Q: What does ML-DFT (r2SCAN) give for Nb9Al8Zn3Mo4C8 in P3m1?
A: The plasma frequency is 3.0 eV.

Task: estimate the ML-DFT (r2SCAN) result for TiAl6Re7 in P4/nmm.
Answer: predicted energy gap 0.0 eV

Q: What does ML-DFT (r2SCAN) give for Ni9Au3Si4 in Pm-3m?
A: The bulk elastic modulus is 210 GPa.

Q: What does an ML model of the study of a defect (r2SCAN, against HSE06's band edges, with one trapped carrier's self-interaction removed) give for a tin substitutional on bismuth (Sn_Bi) in Bi2MgS4 in Fd-3m (remark: further charges may be stable)?
A: The mid-gap defect formation energy in the most favourable chemical-potential limit is 0.3 eV.

Task: estimate the ML-DFT (r2SCAN) result for SmNiO3 in R-3c.
Answer: plasma frequency 2.9 eV

Task: estimate the ML-HSE06 with spin–orbit coupling result for the Al0.1875In0.8125Sb/Al0.125In0.875Sb heterojunction, strained to Al0.5Ga0.5Sb (001) (remark: this method failed a lab check).
Answer: valence band lineup (first layer measured from the second layer) 0.0 eV

Task: estimate the ML-r2SCAN+rVV10 with HSE06 band edges result for the calcium vacancy (V_Ca) in Ca3SnO in Pm-3m (remark: further charges may be stable).
Answer: (0/1−) CTL above the VBM 0.0 eV

Task: estimate the ML-r2SCAN on a learned potential's paths result for La_i diffusion in La2YSc in C2/m (path: the easiest).
Answer: diffusion energy barrier 0.2 eV